At the ML-DFT-r2SCAN level, Sc5MgZn3 (P63/mcm) shows an unscreened plasma frequency of 2.25 eV.